Machine-learning estimates, not calculations

estimated HSE06 run on alpha-quartz SiO2 (P3221), As on O's site next to Hf on Si's site (remark: shallow levels aren't counted) finished: transition level above valence band (+4/+3) = 0.73 eV
ML-predicted HSE06 run on polar orthorhombic HfO2, 1NN complex of Ca occupying one Hf site with Ba occupying one Hf site (remark: shallow levels aren't counted) finished: -2/-4 ionization level above the VBM = 2.02 eV
surrogate HSE06 run on zincite (ZnO), N_i interstitial beside a V_Zn vacancy (remark: shallow levels aren't counted) finished: energy of the 0/-1 transition above the valence band top = 1.65 eV
surrogate hybrid DFT (HSE06) run on ZrSiO4 (I41/amd), interstitial Fe next to interstitial vanadium (V, which isn't a vacancy) (remark: shallow levels aren't counted) finished: (1-/2-) double acceptor level above the valence band = 6.38 eV